# Values estimated by a neural network for materials that may not exist (not first-principles results)

ML-r²SCAN with HSE06 band edges predicts that tantalum replacing cobalt (Ta$_\text{Co}$) in monoclinic C$_{4}$H$_{12}$CoN$_{2}$O$_{6}$S$_{2}$ (P2$_{1}$/c) (remark: further charges may be stable) has a transition level above valence band (+1/0) of 3.11 eV.

ML-DD-RSH-CAM gives arsenic replacing germanium (As$_\text{Ge}$) in tetragonal GeSe$_{2}$ (I$\bar{4}$2d) (remark: further charges may be stable) a transition level above valence band (+1/0) of 1.49 eV.

ML-r²SCAN with HSE06 band edges gives zirconium replacing thulium (Zr$_\text{Tm}$) in monoclinic potassium yttrium thulium oxide (K$_{3}$Y$_{2}$Tm$_{3}$O$_{9}$) (C2/m) (remark: further charges may be stable; 4f levels left out) a transition level above valence band (+1/0) of 4.98 eV.

ML-r²SCAN with HSE06 band edges gives a fluorine interstitial (F$_\text{i}$) in orthorhombic radium fluoride (RaF$_{2}$) (Pnma) (remark: further charges may be stable) a transition level above valence band (+1/0) of 0.78 eV.